Properties predicted by machine learning for possibly hypothetical materials (not simulated directly):

In0.625Al0.1875Ga0.1875As/GaAsSb (43.75% Sb) heterojunction, coherently strained to (001)-oriented InP
functional: ML-HSE06 with spin–orbit coupling
remark: this method failed a lab check
conduction band offset (second layer relative to the first layer): 0.3 eV

GaAs/Si0.59375Ge0.28125Sn0.125 heterojunction, coherently strained to (001)-oriented GaAs
functional: ML-HSE06 with spin–orbit coupling
remark: this method failed a lab check
conduction band offset (second layer relative to the first layer): -0.1 eV

ZnCdSe (68.75% Zn)/ZnMgSe (6.25% Zn) heterojunction, coherently strained to (001)-oriented InP
functional: ML-HSE06 with spin–orbit coupling
remark: this method failed a lab check
conduction band offset (second layer relative to the first layer): 0.7 eV

InGaSb (18.75% In)/In0.125Al0.1875Ga0.6875Sb heterojunction, coherently strained to (001)-oriented InP
functional: ML-HSE06 with spin–orbit coupling
remark: this method failed a lab check
conduction band offset (second layer relative to the first layer): 0.1 eV

GaAs/AlAs0.4375Sb0.5625 on GaAs(001)
functional: ML-HSE06 with spin–orbit coupling
remark: this method failed a lab check
conduction band offset (second layer relative to the first layer): 0.0 eV

In0.3125Ga0.6875Sb/InSb on GaSb(001)
functional: ML-HSE06 with spin–orbit coupling
remark: this method failed a lab check
conduction band offset (second layer relative to the first layer): 0.0 eV

In0.125Al0.875As0.625P0.375/GaAs heterojunction, coherently strained to (001)-oriented In0.25Al0.75P
functional: ML-HSE06 with spin–orbit coupling
remark: this method failed a lab check
conduction band offset (second layer relative to the first layer): 0.1 eV

AlGaN (18.75% Al)/MgZnO (6.25% Mg) heterojunction, coherently strained to (0001)-oriented AlN
functional: ML-HSE06 with spin–orbit coupling
remark: this method failed a lab check
conduction band offset (second layer relative to the first layer): -0.6 eV

Al0.4375Ga0.5625N/In0.25Ga0.75N on GaN(0001)
functional: ML-HSE06 with spin–orbit coupling
remark: this method failed a lab check
conduction band offset (second layer relative to the first layer): -1.2 eV

CdSe0.3125Te0.6875/MgSe0.25Te0.75 on CdTe(001)
functional: ML-HSE06 with spin–orbit coupling
remark: this method failed a lab check
conduction band offset (second layer relative to the first layer): 1.1 eV

GaAs/In0.8125Ga0.1875As0.6875P0.3125 on GaAs(001)
functional: ML-HSE06 with spin–orbit coupling
remark: this method failed a lab check
conduction band offset (second layer relative to the first layer): -0.4 eV

SiGe (71.875% Ge)/GaAs0.0625P0.4375Sb0.5 heterojunction, coherently strained to (001)-oriented GaAs
functional: ML-HSE06 with spin–orbit coupling
remark: this method failed a lab check
conduction band offset (second layer relative to the first layer): 0.3 eV

In0.5Al0.5As/In0.25Al0.75As on GaAs(001)
functional: ML-HSE06 with spin–orbit coupling
remark: this method failed a lab check
conduction band offset (second layer relative to the first layer): 0.1 eV

InAlP (56.25% In)/GaAsSb (25% Sb) heterojunction, coherently strained to (001)-oriented GaAs
functional: ML-HSE06 with spin–orbit coupling
remark: this method failed a lab check
conduction band offset (second layer relative to the first layer): -0.2 eV

In0.25Ga0.75P0.9375Sb0.0625/GaAsP (43.75% P) heterojunction, coherently strained to (110)-oriented Ge
functional: ML-HSE06 with spin–orbit coupling
remark: this method failed a lab check
conduction band offset (second layer relative to the first layer): -0.1 eV

AlGaAs (31.25% Al)/InAlAs (68.75% In) heterojunction, coherently strained to (001)-oriented GaAs
functional: ML-HSE06 with spin–orbit coupling
remark: this method failed a lab check
conduction band offset (second layer relative to the first layer): -0.4 eV

GaAsSb (31.25% Sb)/InAsP (50% P) heterojunction, coherently strained to (001)-oriented GaAs
functional: ML-HSE06 with spin–orbit coupling
remark: this method failed a lab check
conduction band offset (second layer relative to the first layer): -0.4 eV

AlAsSb (68.75% Sb)/AlAsSb (81.25% Sb) heterojunction, coherently strained to (001)-oriented GaSb
functional: ML-HSE06 with spin–orbit coupling
remark: this method failed a lab check
conduction band offset (second layer relative to the first layer): 0.1 eV

Si0.125Ge0.875/Al0.75Ga0.25As0.9375Sb0.0625 on Ge0.9Sn0.1(001)
functional: ML-HSE06 with spin–orbit coupling
remark: this method failed a lab check
conduction band offset (second layer relative to the first layer): 0.2 eV

SiGe (93.75% Ge)/InAs heterojunction, coherently strained to (001)-oriented Si0.375Ge0.625
functional: ML-HSE06 with spin–orbit coupling
remark: this method failed a lab check
conduction band offset (second layer relative to the first layer): -0.6 eV

InAlAs (50% In)/Al0.5Ga0.5As0.4375Sb0.5625 heterojunction, coherently strained to (001)-oriented InP
functional: ML-HSE06 with spin–orbit coupling
remark: this method failed a lab check
conduction band offset (second layer relative to the first layer): 0.5 eV

In0.375Ga0.625P0.5Sb0.5/InAlAs (93.75% In) heterojunction, coherently strained to (001)-oriented GaSb
functional: ML-HSE06 with spin–orbit coupling
remark: this method failed a lab check
conduction band offset (second layer relative to the first layer): -0.5 eV

ZnTe/AlGaAs (6.25% Al) heterojunction, coherently strained to (001)-oriented In0.125Ga0.875P
functional: ML-HSE06 with spin–orbit coupling
remark: this method failed a lab check
conduction band offset (second layer relative to the first layer): -0.2 eV

SiGe (68.75% Ge)/AlGaAs (18.75% Al) heterojunction, coherently strained to (001)-oriented Si
functional: ML-HSE06 with spin–orbit coupling
remark: this method failed a lab check
conduction band offset (second layer relative to the first layer): 0.2 eV

InAs/In0.375Ga0.625P on GaAs(001)
functional: ML-HSE06 with spin–orbit coupling
remark: this method failed a lab check
conduction band offset (second layer relative to the first layer): 0.8 eV

Al0.25Ga0.75P/Al0.9375Ga0.0625As0.875P0.125 on GaAs(110)
functional: ML-HSE06 with spin–orbit coupling
remark: this method failed a lab check
conduction band offset (second layer relative to the first layer): 0.0 eV

AlGaAs (93.75% Al)/HgZnSe (12.5% Hg) heterojunction, coherently strained to (001)-oriented GaAs
functional: ML-HSE06 with spin–orbit coupling
remark: this method failed a lab check
conduction band offset (second layer relative to the first layer): -0.4 eV

In0.5625Al0.1875Ga0.25As/Al0.9375Ga0.0625Sb on InP(001)
functional: ML-HSE06 with spin–orbit coupling
remark: this method failed a lab check
conduction band offset (second layer relative to the first layer): 0.7 eV

In0.125Al0.625Ga0.25As0.25Sb0.75/InAs heterojunction, coherently strained to (001)-oriented In0.0625Ga0.9375Sb
functional: ML-HSE06 with spin–orbit coupling
remark: this method failed a lab check
conduction band offset (second layer relative to the first layer): -1.2 eV

MgS/CdTe on GaAs(001)
functional: ML-HSE06 with spin–orbit coupling
remark: this method failed a lab check
conduction band offset (second layer relative to the first layer): -0.9 eV

GaAsSb (87.5% Sb)/ZnTe heterojunction, coherently strained to (001)-oriented AlAs
functional: ML-HSE06 with spin–orbit coupling
remark: this method failed a lab check
conduction band offset (second layer relative to the first layer): 0.4 eV

AlSb/CdSSe (31.25% Se) heterojunction, coherently strained to (110)-oriented InP
functional: ML-HSE06 with spin–orbit coupling
remark: this method failed a lab check
conduction band offset (second layer relative to the first layer): -0.8 eV